Surrogate-model predictions

According to ML-estimated HSE06, a nearest-neighbor pair of a Si atom occupying a N site and a Cd_Ga substitution in alpha-GaN (remark: shallow levels aren't counted) has an energy of the 0/-1 transition above the valence band top of 1.65 eV.